Machine-learning estimates, not calculations

{"compound": "ZB InP", "system": "indium-site potassium adjacent to indium-site cadmium", "method": "ML-DFT-HSE06", "binding energy for neutral defects (positive = bound) [eV]": 0.52}
{"compound": "wurtzite ZnO", "system": "lithium interstitial defect adjacent to zinc-site silicon", "method": "surrogate DFT-HSE06", "binding energy for Si_Zn^2+ + Li_i^+ ⇌ (Si_Zn–Li_i)^3+ (positive = bound) [eV]": -1.03}
{"compound": "HfZrO4", "space_group": "Pc", "system": "Al on Hf's site next to interstitial Co, an ordered alloy", "method": "surrogate DFT-HSE06", "remark": "shallow levels aren't counted", "(4+/3+) level relative to the valence band maximum [eV]": 0.58}
{"compound": "quartz (SiO2)", "space_group": "P3_221, #154", "system": "silicon-site phosphorus adjacent to silicon-site barium", "method": "estimated DFT-HSE06", "remark": "shallow levels aren't counted", "(0/-) level relative to the valence band maximum [eV]": 2.53}
{"compound": "monoclinic HfO2", "space_group": "P2_1/c, #14", "system": "manganese interstitial defect adjacent to a hydrogen interstitial defect", "method": "estimated DFT-HSE06", "binding energy for H_i^+ + Mn_i^+ ⇌ (H_i–Mn_i)^2+ (positive = bound) [eV]": 0.04}
{"compound": "θ-Al2O3", "space_group": "C2/m, #12", "system": "migration of the Br_O–V_O pair, q = +3", "method": "estimated DFT-r2SCAN", "migration barrier [eV]": 2.89}
{"compound": "ZrN", "space_group": "Fm-3m", "system": "Ge migration by the vacancy mechanism, rock-salt, on N's site, paired with a vacancy of N", "method": "ML-predicted DFT-r2SCAN", "migration barrier [eV]": 3.93}
{"compound": "Si-I", "system": "oxygen interstitial defect adjacent to a sodium interstitial defect", "method": "estimated DFT-HSE06", "binding energy for Na_i^+ + O_i^0 ⇌ (Na_i–O_i)^+ (positive = bound) [eV]": 0.35}
{"compound": "MgO", "space_group": "Fm-3m", "system": "P on Mg's site next to Re on Mg's site", "method": "estimated DFT-HSE06", "remark": "shallow levels aren't counted", "(6+/5+) level's depth below the conduction band minimum [eV]": 5.28}
{"compound": "cuprite (Cu2O)", "system": "beryllium interstitial defect adjacent to copper-site phosphorus", "method": "ML-DFT-HSE06", "binding energy for P_Cu^+ + Be_i^+ ⇌ (P_Cu–Be_i)^2+ (positive = bound) [eV]": 0.62}
{"compound": "wurtzite GaN", "system": "iron interstitial defect adjacent to gallium-site germanium", "method": "ML-estimated DFT-HSE06", "binding energy for Ge_Ga^+ + Fe_i^0 ⇌ (Ge_Ga–Fe_i)^+ (positive = bound) [eV]": 0.02}
{"compound": "CdTe", "space_group": "F-43m", "system": "Ge migration by the interstitial mechanism, zinc-blende, charge +4", "method": "ML-estimated DFT-r2SCAN", "migration barrier [eV]": 1.23}
{"compound": "h-BN", "system": "vacancy on the nitrogen sublattice adjacent to boron-site tantalum", "method": "ML-predicted DFT-HSE06", "remark": "shallow levels aren't counted", "(2+/+) level relative to the valence band maximum [eV]": 1.17}
{"compound": "3C-SiC", "system": "nitrogen interstitial defect adjacent to carbon-site strontium", "method": "estimated DFT-HSE06", "binding energy for Sr_C^- + N_i^0 ⇌ (Sr_C–N_i)^- (positive = bound) [eV]": 1.17}
{"compound": "monoclinic ZrO2", "space_group": "P2_1/c, #14", "system": "migration of the As_O–V_O pair, q = +1", "method": "estimated DFT-r2SCAN", "migration barrier [eV]": 2.6}
{"compound": "sinoite (Si2N2O)", "system": "silicon-site zirconium adjacent to silicon-site arsenic", "method": "ML-DFT-HSE06", "binding energy for As_Si^+ + Zr_Si^0 ⇌ (As_Si–Zr_Si)^+ (positive = bound) [eV]": 0.28}
{"compound": "YF3", "space_group": "Pnma", "system": "W migration by the interstitial mechanism, orthorhombic, charge +6", "method": "ML-DFT-HSE06", "migration barrier [eV]": 2.75}
{"compound": "CuAu-type InGaAs2", "system": "indium-site boron adjacent to indium-site boron, chemically ordered alloy", "method": "ML-estimated DFT-HSE06", "binding energy for Fermi level at the valence band maximum (positive = bound) [eV]": -0.26}
{"compound": "rhombohedral LiTaO3", "space_group": "R3c, #161", "system": "migration of the As_O–V_O pair, q = -1", "method": "estimated DFT-r2SCAN", "migration barrier [eV]": 3.58}
{"compound": "beta-Ga2O3", "space_group": "C2/m", "system": "As on O's site next to Sn on Ga's site", "method": "ML-predicted DFT-HSE06", "remark": "shallow levels aren't counted", "(+/0) level relative to the valence band maximum [eV]": 2.04}
{"compound": "cubic CaF2", "system": "calcium-site scandium adjacent to calcium-site germanium", "method": "ML-DFT-HSE06", "binding energy for neutral defects (positive = bound) [eV]": 1}
{"compound": "HfSiO4", "space_group": "I41/amd", "system": "Cu on Hf's site next to P on Si's site", "method": "ML-estimated DFT-HSE06", "remark": "shallow levels aren't counted", "(4-/6-) level relative to the valence band maximum [eV]": 7.19}
{"compound": "SnO2", "space_group": "P42/mnm", "system": "Fe migration by the interstitial mechanism, rutile, charge 0", "method": "ML-predicted DFT-r2SCAN", "migration barrier [eV]": 0.42}
{"compound": "tetragonal SrTiO3", "space_group": "I4/mcm", "system": "Cu on Ti's site next to Li on Ti's site", "method": "ML-DFT-HSE06", "remark": "shallow levels aren't counted", "(0/-) level relative to the valence band maximum [eV]": 0.45}
{"compound": "rhombohedral LaAlO3", "space_group": "R-3c", "system": "Li on La's site next to Li on La's site", "method": "ML-estimated DFT-HSE06", "binding energy for Li_La^- + Li_La^- ⇌ (Li_La–Li_La)^2- (positive = bound) [eV]": 0.77}
{"compound": "wurtzite AlN", "space_group": "P63mc", "system": "Fe on Al's site next to Sc on Al's site", "method": "ML-DFT-HSE06", "binding energy for Fe_Al^- + Sc_Al^0 ⇌ (Fe_Al–Sc_Al)^- (positive = bound) [eV]": 0.16}
{"compound": "2H-WS2", "space_group": "P63/mmc", "system": "Sn on W's site next to interstitial vanadium (V, which isn't a vacancy)", "method": "estimated DFT-HSE06", "binding energy for Fermi level at the valence band maximum (positive = bound) [eV]": 1.27}
{"compound": "cubic Y2O3", "system": "yttrium-site tantalum adjacent to yttrium-site cadmium", "method": "surrogate DFT-HSE06", "binding energy for neutral defects (positive = bound) [eV]": 4.44}
{"compound": "InGaZnO4", "space_group": "P2/m", "system": "Nb on Zn's site next to interstitial H, an ordered alloy", "method": "ML-DFT-HSE06", "remark": "shallow levels aren't counted", "(3+/2+) level relative to the valence band maximum [eV]": 2.29}
{"compound": "Ir", "space_group": "Fm-3m", "system": "F migration by the interstitial mechanism, fcc", "method": "ML-estimated DFT-r2SCAN", "migration barrier [eV]": 0.55}
{"compound": "zinc blende ZnSe", "space_group": "F-43m, #216", "system": "chromium diffusing interstitially, q = +3", "method": "surrogate DFT-HSE06", "migration barrier [eV]": 1.2}
{"compound": "hexagonal La2O3", "system": "manganese interstitial defect adjacent to lanthanum-site magnesium", "method": "ML-predicted DFT-HSE06", "remark": "shallow levels aren't counted", "(2+/+) level relative to the valence band maximum [eV]": 2.43}